Surrogate-model predictions

| crystal | space group | case | theory | migration barrier [eV] |
|---|---|---|---|---|
| monoclinic ZrO2 | P21/c, #14 | vacancy-mediated gallium diffusion on the oxygen sublattice, singly negative | estimated r²SCAN | 2.82 |
| 3C-SiC | F-43m, #216 | vacancy-mediated niobium diffusion on the silicon sublattice, singly negative | ML-HSE06 | 4.74 |
| zinc-blende CdTe | F-43m, #216 | interstitial chromium (Cr(i)) diffusion, triply positive | ML-estimated r²SCAN | 0.94 |
| Al2O3 | R-3c | As migration by the interstitial mechanism, corundum, charge +3 | ML-predicted r²SCAN | 3.05 |